Estimates, from a fitted model

Columns: ML-estimated fundamental gap [electronvolts]; ML-estimated modulus of compression [GPa]
Ba$_2$NdTaO$_6$ | 4.36 140
AsTeO7F | 3.57 26
Sr3SnSb2Se8 | 0.92 39
Tb$_{0.02}$Tm$_{0.98}$Cu$_3$Te$_3$ | 0.26 54
AlGa$_3$S$_6$ | 3.32 47
Sr$_{0.5}$Nb$_{0.06}$Ta$_{0.94}$O$_3$ | 3.64 140
KHg$_4$In$_5$Te$_{12}$ | 1.01 24
In0.6Ga0.4As0.55P0.45 | 1.28 70
AgGaSTe$_{0.05}$Se$_{0.95}$ | 2.16 57
K3La3Ho4Si3O18 | 5.92 110
Ba$_{2.85}$Sr$_{0.15}$AsP | 1.02 34
Fe0.3P0.7 | 0.37 150
Cu$_2$WSeO$_7$ | 2.53 69
Gd8In1.5Ga0.5Te15 | 0.80 48
Co2Ca0.92Ba0.08C8O8 | 3.98 39
FeIn$_{0.9}$Si$_{0.1}$Cr$_4$S$_8$ | 1.00 80
Ba0.7Sr0.3SbClO2 | 3.68 40
tetralithium silicate | 7.67 90
BiScSSe2 | 0.57 47
C$_2$Ru (space group Pnnm) | 1.51 320
Rb$_{0.8}$K$_{0.2}$Zn$_2$B$_3$O$_7$ | 4.27 49
LaV2BiO8 | 2.62 100
CuH$_3$NCl$_{0.85}$Br$_{0.15}$ | 3.67 22
NdFe₀.₉₇Co₀.₀₃O₃ | 2.01 180
RbMnS$_4$ | 1.96 18
Sr$_3$InS$_4$Br | 3.24 44
Si$_{2.9}$C$_{0.1}$N$_4$ | 5.37 230
Co$_{2.69}$Ni$_{0.31}$O$_4$ (space group Fd$\bar{3}$m) | 1.35 220
Rb$_2$AgSbBr$_6$ | 2.14 22
Gd2NiMnS6 (space group P21/c) | 0.85 71
MgCu$_2$Sn$_{0.98}$Ge$_{0.02}$S$_4$ | 1.65 68
Sr$_4$P$_2$O$_9$ | 6.21 80